Estimated by a model fitted to DFT

Formula, Theory, Remark, Work of separation W_sep [J/m^2]
Pm-3m TiRu(110) on P63/mcm Y5Si3(0001), ML-estimated r2SCAN+rVV10, -, 3.21
P6/mmm YSi2(10-10) on P4/mmm CoPt(001), ML-estimated r2SCAN+rVV10, -, 4.03
orthorhombic Cu₂SnTe₃(010) deposited on cubic BeSe(110), ML-estimated r2SCAN+rVV10, this method failed a lab check: work of separation, 0.21
hexagonal Ti(0001) deposited on cubic Pd₁₆S₇(110), ML-estimated r2SCAN+rVV10, -, 4.63